Estimated by a model fitted to DFT

c-Si, extra K atom between lattice sites adjacent to an empty Si lattice site | ML-HSE06 (remark: shallow levels aren't counted) | transition level for 0/-1 relative to the VBM 0.69 eV
theta-Al2O3, complex of Cu at an Al site and a Si atom occupying an Al site | estimated HSE06 (remark: shallow levels aren't counted) | +1/0 ionization level above the VBM 1.04 eV
wurtzite AlN, first-neighbour pair formed by Mo on the Al sublattice and a single Mn atom replacing Al | surrogate HSE06 (remark: shallow levels aren't counted) | position of the +3/+2 level above the VBM 0.59 eV
HfSiO4 [I41/amd], F at an O site beside an Al atom occupying a Hf site | ML-estimated HSE06 (remark: shallow levels aren't counted) | 0/-2 thermodynamic level (from VBM) 6.06 eV
β-Ga2O3, substitutional Cu on the Ga sublattice next to Mg substituting for Ga | ML-predicted HSE06 (remark: shallow levels aren't counted) | +1/0 level, VBM-referenced 0.63 eV
alpha-quartz SiO2, lithium replacing a silicon atom paired with a tin atom occupying a silicon site | surrogate HSE06 (remark: shallow levels aren't counted) | transition level above valence band (+1/0) 1.73 eV
Hf0.5Zr0.5O2 in hafnia's polar orthorhombic form, with Hf and Zr in alternate (001) planes, gallium on the hafnium site next to lanthanum replacing a zirconium atom | ML-HSE06 (remark: shallow levels aren't counted) | transition level above valence band (+2/+1) 0.42 eV
hexagonal La2O3, complex of Ag substituting for La and a Ge_La substitution | estimated HSE06 (remark: shallow levels aren't counted) | transition level for -1/-3 relative to the VBM 3.6 eV
CuAu-I ordered In₀.₅Ga₀.₅As [P4̄m2, tetragonal], pair made of a vanadium interstitial and yttrium incorporated on the gallium sublattice, ordered alloy structure | ML-HSE06 (remark: shallow levels aren't counted) | transition level ε(1+/2+) measured from the VBM 0.31 eV
ceria (CeO2) [Fm-3m], vacancy on the O sublattice with Li on the Ce sublattice as its nearest neighbour | surrogate HSE06 (remark: shallow levels aren't counted) | (0/-1) level measured from the valence band maximum 1.27 eV
diamond-cubic Ge, complex of S replacing a Ge atom and interstitial Mn | ML-estimated HSE06 (remark: shallow levels aren't counted) | ε(+1/0) above the valence band maximum 0.72 eV
2H-WSe2, F on Se's site next to Li on W's site | ML-HSE06 (remark: shallow levels aren't counted) | -2/-3 level relative to the VBM 1.19 eV
wurtzite GaN, complex of substitutional oxygen on the nitrogen sublattice and an extra, interstitial chromium atom | ML-estimated HSE06 (remark: shallow levels aren't counted) | position of the +3/+2 level above the VBM 0.99 eV
4H-SiC, nearest-neighbour configuration of the Cl interstitial and one Cl atom in place of a host C atom | surrogate HSE06 (remark: shallow levels aren't counted) | +1/0 thermodynamic level (from VBM) 2.42 eV
α-quartz GeO2, complex of barium on the germanium site and an extra, interstitial copper atom | ML-predicted HSE06 (remark: shallow levels aren't counted) | energy of the +2/+1 transition above the valence band top 0.82 eV
monoclinic ZrO2, complex of Hf at a site normally held by Zr and a single W atom replacing Zr at nearest-neighbour separation | ML-estimated HSE06 (remark: shallow levels aren't counted) | (0/-1) level measured from the valence band maximum 4.83 eV
bulk 2H-MoS2, silicon atom occupying a molybdenum site beside boron substituting for molybdenum | ML-predicted HSE06 (remark: shallow levels aren't counted) | E(-1/-2) − E_VBM 0.65 eV
monoclinic HfO2, single F interstitial directly beside the P-on-Hf substitution | ML-predicted HSE06 (remark: shallow levels aren't counted) | thermodynamic charge transition level (+2/+1) from the valence band 0.29 eV
rutile TiO2, Li on Ti's site next to W on Ti's site | ML-estimated HSE06 (remark: shallow levels aren't counted) | ε(-2/-3) − E_V 3.34 eV
zinc-blende GaP [F-43m], W replacing a Ga atom paired with an extra, interstitial Fe atom | estimated HSE06 (remark: shallow levels aren't counted) | ε(+1/0) referenced to the valence band edge 1.33 eV
InGaZnO4 [P2/m], first-neighbour pair formed by an empty Ga lattice site and the O_i defect, an ordered alloy | ML-HSE06 (remark: shallow levels aren't counted) | E(+1/-1) − E_VBM 1.38 eV
bulk hexagonal BN, 1NN complex of substitutional Zr on the B site with the Na_B substitutional defect | estimated HSE06 (remark: shallow levels aren't counted) | 0/-1 level, VBM-referenced 2.2 eV
2H-WS2 [P63/mmc], Cd_W-N_S complex | ML-HSE06 (remark: shallow levels aren't counted) | ε(-2/-3) − E_V 1.31 eV
rock-salt MgO, Sr occupying one Mg site with substitutional B on the Mg site as its nearest neighbour | ML-HSE06 (remark: shallow levels aren't counted) | +1/0 ionization level above the VBM 5.78 eV